All results below come from a machine-learned surrogate that estimates what the named method would give; none is a calculation or measurement. Some random noise has been added.

The surrogate HSE06 hybrid DFT value of the Eb (isolated defects minus complex) for neutral pair from neutral constituents for S on N's site next to Zn on Al's site in wurtzite AlN (P63mc) is 5.4 eV.
For a system consisting of the B_Ga-Au_i associate in zinc-blende gallium arsenide, the surrogate HSE06 hybrid DFT binding energy of the complex (energy cost of separating the pair) for neutral defects is about 0.63 eV.
Note on a nearest-neighbor C_N–B_i pair in wurtzite AlN (P63mc): Eb for neutral defects (positive means attraction) with surrogate HSE06 hybrid DFT is 5.7 eV.
For Cl_C–Sᵢ in 3C-SiC, surrogate HSE06 hybrid DFT gives the E_b (neutral defects, positive = bound) as 2.00 eV.
In surrogate HSE06 hybrid DFT, the binding energy (positive if they attract) (between neutral defects) associated with a complex of the sodium interstitial and an aluminum atom occupying a tungsten lattice site (Naᵢ–Al_W) in 2H-WS₂ (No. 194) is 1.2 eV.
For palladium at a site normally held by Mo adjacent to the hafnium adatom in 1L-MoSe2, the binding energy (drop in energy from two distant neutral defects to one neutral pair) at the surrogate HSE06 hybrid DFT level of theory is 3.3 eV.
Evaluating the pair binding energy (energy cost of separating the pair) for neutral defects for a nearest-neighbor Ni_i–Pt_i pair in 3C-SiC (F-43m) with surrogate HSE06 hybrid DFT gives 2.0 eV.
The short answer is that the surrogate HSE06 hybrid DFT pairing energy (neutral defects, energy cost of separating the pair) for the Ag_Ga–F_Sb complex in gallium antimonide is about 1.51 eV.
Surrogate HSE06 hybrid DFT binding energy (positive if they attract) (between neutral defects) for Nb on Sn's site next to Sb on Sn's site in alpha-SnO (P4/nmm): -0.2 eV.
The short answer is that the surrogate HSE06 hybrid DFT neutral-pair binding energy (positive when the pair is more stable than its separate neutral parts) for a complex of nickel occupying one Te site and the Te vacancy at nearest-neighbour separation in 1L-MoTe2 is 0.5 eV.
